Estimated by a model fitted to DFT

Calculations on O migration by the vacancy mechanism in SiC (F-43m) (3C, on Si's site, paired with a vacancy of Si, charge -1) with ML-r2SCAN yield a migration barrier of 6.06 eV.